Compound	Symmetry	System	Functional	Remark	Result
Zn4Te3Se	P-43m	Cl_Se defect, in the growth that favours it most	ML-r2SCAN+rVV10 with HSE06 band edges	further charges may be stable	formation energy with the Fermi level at midgap 0.75 eV
Ca4Al2Si2O11	C2	V_O defect, in the growth that favours it most	ML-r2SCAN with HSE06 band edges	further charges may be stable	formation energy with the Fermi level at midgap 0.81 eV
La2S3	Pnma	S vacancy, in the growth that favours it most	ML-r2SCAN+rVV10 with HSE06 band edges	further charges may be stable	formation energy with the Fermi level at midgap -1.42 eV
Y5C3N	P6_3/mmc	N_C defect, in the growth that favours it most	ML-r2SCAN with HSE06 band edges	further charges may be stable	formation energy with the Fermi level at midgap -0.44 eV
GaS	P63/mmc	H on S's site, in the growth that favours it most	ML-r2SCAN+rVV10 with HSE06 band edges	further charges may be stable	formation energy with the Fermi level at midgap 1.77 eV
Ga4SbAs3	P-43m	Ce on Ga's site, in the growth that favours it most	ML-r2SCAN+rVV10 with HSE06 band edges	further charges may be stable	formation energy with the Fermi level at midgap 2.75 eV
Ca3Zn2O5	R-3m	H_O defect, in the growth that favours it most	ML-r2SCAN with HSE06 band edges	further charges may be stable	formation energy with the Fermi level at midgap 0.72 eV
SbO(PO4)	P2_12_12_1	P_Sb defect, in the growth that favours it most	ML-r2SCAN with HSE06 band edges	further charges may be stable	formation energy with the Fermi level at midgap 1.51 eV
Ba2Mg(BO3)2	C2/m	Ba vacancy, in the growth that favours it most	ML-r2SCAN with HSE06 band edges	further charges may be stable	formation energy with the Fermi level at midgap -0.50 eV
LaGd3O6	Ia-3	Br_i defect	an ML model of the study of a defect (r2SCAN, against HSE06's band edges)	further charges may be stable	formation energy of the defect with the Fermi level at mid-gap, under growth conditions that favour it 3.50 eV
MgSiAsP	I2_12_12_1	Cl_i defect	an ML model of the study of a defect (r2SCAN, against HSE06's band edges)	further charges may be stable	formation energy of the defect with the Fermi level at mid-gap, under growth conditions that favour it 3.23 eV
Rb2CdCl4	I4/mmm	interstitial Sc, in the growth that favours it most	ML-r2SCAN+rVV10 with HSE06 band edges	further charges may be stable	formation energy with the Fermi level at midgap 0.17 eV
Sc6WO12	R-3	O vacancy, in the growth that favours it most	ML-r2SCAN with HSE06 band edges	further charges may be stable	formation energy with the Fermi level at midgap -0.14 eV
Rb3InS3	C2/m	interstitial H	an ML model of the study of a defect (r2SCAN+rVV10, against HSE06's band edges)	further charges may be stable	formation energy of the defect with the Fermi level at mid-gap, under growth conditions that favour it 1.10 eV
Ag4CdGe2S7	Cc	Mg_i defect	an ML model of the study of a defect (r2SCAN, against HSE06's band edges)	further charges may be stable	formation energy of the defect with the Fermi level at mid-gap, under growth conditions that favour it 1.91 eV
NbS3	P-1	F_S defect, in the growth that favours it most	ML-r2SCAN+rVV10 with HSE06 band edges	further charges may be stable	formation energy with the Fermi level at midgap 1.01 eV